Estimates, from a fitted model

Columns: ML-estimated static dielectric constant; ML-estimated energy gap [electron-volts]; ML-estimated enthalpy of formation [eV/atom]
Sc7IO10: 15.6, 4.67, -3.73
Tl2SbI3Cl2: 26.9, 2.17, -0.68
Zn2Si3O8: 8.5, 6.20, -2.74
BiTi2LiO6: 78, 3.31, -2.65
NbTi2LaBaO9: 83, 3.40, -3.38
LaSc0.92Fe0.08O3: 27.1, 3.64, -3.80
NbMgLiO4: 12.5, 4.47, -2.90
ZnSm2S2Cl4: 11.6, 3.42, -2.19
Tb4Mn2Nb2Co2O17: 19.2, 1.70, -2.88
Sr4ErB3O10: 10.5, 5.97, -3.25
CO6TaY: 16.9, 4.61, -2.85
Tl2.75Rb0.25SbB0.059O4.089: 16.7, 2.65, -1.22
SnCa2H8O8: 9.8, 5.29, -1.72
TaLaBa2O6: 39.7, 4.48, -3.41
SrH12F2O6: 6.3, 7.33, -1.48
ZrHfS4 [#29]: 30.3, 1.77, -1.77
Bi0.4Y0.6VO4: 22.2, 2.68, -2.66
SCl4 [C2/c]: 4.82, 3.25, -0.30
Ca3O4: 10.5, 4.73, -2.89
CoEuO3: 19.8, 1.28, -2.42
Tl3SbO3: 18.0, 2.12, -0.96
CrK2S4: 8.0, 1.58, -1.01
TaHoCO6 [#60]: 16.9, 4.47, -2.85
CoNb2As6O21: 9.4, 2.88, -1.73
Au0.92Sr0.08F3: 4.23, 2.66, -1.22
KSbGe3O9: 7.7, 4.37, -1.90
CeSeHO5: 8.9, 3.57, -2.00
Ta2MgHfO8: 22.0, 4.63, -3.30
Ba2InNbNd0.009La0.027O6.054: 30.2, 3.66, -2.95
AlTiTaTe6: 24.8, 0.27, -0.58
KSbAs1.8P0.2O8: 8.2, 3.76, -1.69
H4O12P4Rb2Zn3: 5.9, 6.16, -1.97